Surrogate-model predictions for materials that may not exist.

amorphous 61.3La₂O₃–38.7HfO₂ (mol%) by ML-r²SCAN+rVV10 (remark: a learned potential made the glass) → elastic modulus 89 GPa